Nb₆Al₂In₆Ag₃As₃O₃₆ (P-1) by ML-hybrid DFT (HSE06) => predicted band gap 3.30 eV
Y₂Rh₃PdHg₂(112) (P-4m2) by ML-r2SCAN+rVV10 => surface energy 1.60 J/m²
Fm-3m LiI(110) on Immm Sr2PdO3(001) by ML-r2SCAN+rVV10 (remark: this method failed a lab check) => work of separation 0.57 J/m²
Ni₃TiO₅ (P2₁/m) by ML-r2SCAN+U => hole mass 2.74 m_e
Zn₂Ge₂AsP₃ (P-1), germanium antisite on the zinc site by ML-r2SCAN with HSE06 band edges (remark: further charges may be stable) => transition level above valence band (+1/0) 1.19 eV
Ti₄MgGa (Cmmm) by ML-DFT (r2SCAN) => predicted band gap 0.00 eV
HfZrAu₄(114) (P4/mmm) by ML-DFT (r2SCAN) => surface energy 1.53 J/m²
Sr₃CaHf₄Bi₈Rh₄ (Pmma) by ML-DFT (r2SCAN) => shear modulus 27.8 GPa
YS/Si(110) metal-semiconductor junction by ML-DFT (r2SCAN) => interface energy 0.79 J/m²
RuAl(110) in contact with PbF₂(110) by ML-r2SCAN+rVV10 with HSE06 band edges => electron barrier 2.30 eV
Y₃Cr₄Te₂Se₇ (Immm) by ML-DFT (r2SCAN) => formation energy -1.29 eV per atom
ML MoSe₂/WSi₂(110) by ML-r2SCAN+rVV10 => unrelaxed work of separation 0.84 J/m²
Ba₂AgSi₃ (Fmmm) by ML-DFT (r2SCAN) => plasma frequency 1.15 eV
Ba₄Ir₃NbO₁₂ (P2₁/c) by ML-r2SCANh => predicted band gap 1.02 eV
Pb₂MgRh₄P₃ (P-4m2) by ML-DFT (r2SCAN) => plasma frequency 3.40 eV
KPb₃Te₄ (Cmmm) by ML-hybrid DFT (HSE06) => predicted band gap 0.00 eV
monolayer PdS2 on As(01-12) by ML-r2SCAN+rVV10 => unrelaxed work of separation 0.34 J/m²
BeCu on Si(110), with segregated Se by ML-DFT (r2SCAN) => interface energy 1.00 J/m²
YbHoGa2P7 (R3), at 300 K by ML-DFT (r2SCAN) => isotopically pure lattice thermal conductivity 2.95 W/(m K)
NbIrSi(001) (Pnma) by ML-DFT (r2SCAN) => surface energy 2.97 J/m²
β-Ga₂O₃/β-(Al₀.₇₅In₀.₂₅)₂O₃ heterojunction, strained to β-Al₀.₂₅Ga₁.₇₅O₃ (010) by an ML model of a dielectric-dependent hybrid + spin-orbit coupling (remark: this method failed a lab check) => electron barrier from the first layer into the second 0.79 eV
SrBe₂AsP (I4mm), substitutional selenium impurity at the phosphorus site, defect formation energy minimized over growth conditions by ML-r2SCAN+rVV10 with HSE06 band edges (remark: further charges may be stable) => formation energy with Fermi level in mid gap 0.64 eV
amorphous Fe56Sr44 oxynitride with 30% N by ML-r2SCAN+rVV10 (remark: a learned potential made the glass) => Young's modulus 70 GPa
Sr2LaCo2Sn4 (C2/m), (10-1) surface by ML-DFT (r2SCAN) => work function 3.09 eV
LiCu₅SnP₂S₁₀ (I-4) by ML-r2SCAN, averaged at 300 K, over all directions => mean hole mass 1.33 mₑ
CoCl₂ homobilayer by ML-r2SCAN+rVV10 (remark: this method failed a lab check) => work of separation 0.207 J/m²
amorphous 71.2In₂O₃-19.8SiO₂-9Ga₂O₃ (mol%) by ML-r2SCAN+rVV10 (remark: a learned potential made the glass) => formation energy -1.95 eV/atom
RhSbAs (P2₁/c), vacant arsenic site by ML-r2SCAN with HSE06 band edges (remark: further charges may be stable) => transition level above valence band (0/-1) 0.21 eV
Na₁₂Nb₄SeS₃O₁₂ (P-1) by ML-hybrid DFT (HSE06) => predicted band gap 3.55 eV
NaLiB6O10 (Pna21) by ML-DFT (r2SCAN) => electronic permittivity 2.35
mullite-type GdMn₂O₅ by ML-r2SCAN+U => hole mass 6.9 m_e
HfRh3Ga2 (P6/mmm), neutral Rh vacancy, Rh-rich by ML-DFT (r2SCAN) => formation energy 1.83 eV